Q: What does ML-r²SCAN give for a (0001)-oriented YIrAs surface (P63/mmc)?
A: The work function is 2.37 eV.

Task: estimate the ML model of a dielectric-dependent hybrid + spin-orbit coupling result for the interface of KTa0.5Nb0.5O3 with PbZr0.25Ti0.75O3, pseudomorphic on K0.5Ag0.5TaO3(001) (remark: this method failed a lab check).
Answer: conduction band discontinuity ΔE_c (positive if higher in the second layer) 0.17 eV

Task: estimate the ML-r2SCAN+rVV10 result for Rb2KMg2F7 (P-6m2).
Answer: effective mass of electrons 0.54 mₑ

Q: What does ML-r2SCAN+rVV10 with HSE06 band edges give for the Ti(0001)/KBr(001) interface?
A: The n-type SBH is 0.92 eV.